# Approximate values from a learned model for known or invented materials

Calculations on a-SiLaOx (Si:La = 59:41) with ML-r²SCAN (remark: a learned potential made the glass) yield an estimated band gap (tail states included) of 4.56 eV.
Calculations on amorphous Si72Mg20Sc8 oxynitride with 21% N with ML-HSE06 (remark: a learned potential made the glass) yield an estimated band gap (tail states included) of 4.54 eV.
With ML-r²SCAN, we obtain for amorphous Sr55S25La20 oxide (remark: a learned potential made the glass) an estimated band gap (tail states included) of 3.69 eV.
With ML-r2SCAN+D3, we obtain for a-Ga–Si–Se (24 at.% Ga, 17 at.% Si and 59 at.% Se) (remark: a learned potential made the glass) an estimated E_gap (excl. tail states) of 2.10 eV.
With ML-HSE06, we obtain for a-Sn-La-O-N (cation ratio Sn:La = 75:25, N/(N+O) = 0.32) (remark: a learned potential made the glass) an estimated band gap (tail states included) of 2.72 eV.
With ML-r2SCAN+D3, we obtain for a-Ge–As–S (10 at.% Ge, 41 at.% As and 49 at.% S) (remark: a learned potential made the glass) an estimated E_gap (excl. tail states) of 1.94 eV.
Calculations on a-Se–S (16 at.% Se and 84 at.% S) with ML-r2SCAN+D3 (remark: a learned potential made the glass) yield an estimated E_gap (excl. tail states) of 2.38 eV.
With ML-r²SCAN, we obtain for amorphous Sb90Mg10 oxynitride with 35% N (remark: a learned potential made the glass) an estimated band gap (tail states included) of 1.95 eV.
With ML-HSE06, we obtain for amorphous Si83La17 oxide (remark: a learned potential made the glass) an estimated band gap (tail states included) of 5.87 eV.
Calculations on a-MgSiLaOx (Mg:Si:La = 59:31:10) with ML-HSE06 (remark: a learned potential made the glass) yield an estimated band gap (tail states included) of 5.28 eV.
Calculations on a-Ge–Si–As–S (35 at.% Ge, 7 at.% Si, 13 at.% As and 45 at.% S) with ML-r2SCAN+D3 (remark: a learned potential made the glass) yield an estimated E_gap (excl. tail states) of 1.67 eV.
Calculations on amorphous titanium germanium oxide (Ti0.62Ge0.38O2) with ML-r²SCAN (remark: a learned potential made the glass) yield an estimated band gap (tail states included) of 3.04 eV.
With ML-r²SCAN, we obtain for amorphous Sn58Y42 oxynitride with 36% N (remark: a learned potential made the glass) an estimated band gap (tail states included) of 2.23 eV.
With ML-HSE06, we obtain for a-Si–As–Sb–S (59 at.% Si, 8 at.% As, 8 at.% Sb and 25 at.% S) (remark: a learned potential made the glass) an estimated E_gap (excl. tail states) of 1.97 eV.
Calculations on amorphous Si51Sc49 oxide with ML-HSE06 (remark: a learned potential made the glass) yield an estimated band gap (tail states included) of 5.57 eV.
With ML-r2SCAN+D3, we obtain for a-Ge–Si–Te–Se (48 at.% Ge, 9 at.% Si, 18 at.% Te and 25 at.% Se) (remark: a learned potential made the glass) an estimated E_gap (excl. tail states) of 1.22 eV.
Calculations on amorphous As26Ge16S58 with ML-HSE06 (remark: a learned potential made the glass) yield an estimated E_gap (excl. tail states) of 2.79 eV.
Calculations on a-Sc–Sb–Te–S (7 at.% Sc, 28 at.% Sb, 26 at.% Te and 39 at.% S) with ML-r2SCAN+D3 (remark: a learned potential made the glass) yield an estimated E_gap (excl. tail states) of 1.38 eV.
Calculations on a-SiAlOx (Si:Al = 54:46) with ML-HSE06 (remark: a learned potential made the glass) yield an estimated band gap (tail states included) of 5.76 eV.
Calculations on a-Ga-Ta-O-N (cation ratio Ga:Ta = 64:36, N/(N+O) = 0.2) with ML-r²SCAN (remark: a learned potential made the glass) yield an estimated band gap (tail states included) of 2.95 eV.
Calculations on a-As–Sb–Se (39 at.% As, 13 at.% Sb and 48 at.% Se) with ML-HSE06 (remark: a learned potential made the glass) yield an estimated E_gap (excl. tail states) of 1.96 eV.
With ML-HSE06, we obtain for amorphous Ga10Ge2Se88 (remark: a learned potential made the glass) an estimated E_gap (excl. tail states) of 1.97 eV.
With ML-HSE06, we obtain for a-Ga–Ge–As–S (11 at.% Ga, 20 at.% Ge, 36 at.% As and 33 at.% S) (remark: a learned potential made the glass) an estimated E_gap (excl. tail states) of 1.94 eV.
Calculations on amorphous Sr60Si36Y4 oxide with ML-HSE06 (remark: a learned potential made the glass) yield an estimated band gap (tail states included) of 4.96 eV.
Calculations on amorphous Sb8Si5Se72Te15 with ML-HSE06 (remark: a learned potential made the glass) yield an estimated E_gap (excl. tail states) of 1.68 eV.
With ML-HSE06, we obtain for amorphous Ga80Ti14Al6 oxide (remark: a learned potential made the glass) an estimated band gap (tail states included) of 4.29 eV.
With ML-r²SCAN, we obtain for amorphous Si63Al34La3 oxide (remark: a learned potential made the glass) an estimated band gap (tail states included) of 4.46 eV.
With ML-r2SCAN+D3, we obtain for a-Si–Sb–Se (2 at.% Si, 17 at.% Sb and 81 at.% Se) (remark: a learned potential made the glass) an estimated E_gap (excl. tail states) of 1.17 eV.
Calculations on a-Si-Al-La-O-N (cation ratio Si:Al:La = 78:14:8, N/(N+O) = 0.24) with ML-r²SCAN (remark: a learned potential made the glass) yield an estimated band gap (tail states included) of 3.50 eV.
With ML-r2SCAN+D3, we obtain for a-Ga–As–Se (5 at.% Ga, 12 at.% As and 83 at.% Se) (remark: a learned potential made the glass) an estimated E_gap (excl. tail states) of 1.49 eV.
Calculations on a-ScLaTaOx (Sc:La:Ta = 59:28:13) with ML-HSE06 (remark: a learned potential made the glass) yield an estimated band gap (tail states included) of 5.01 eV.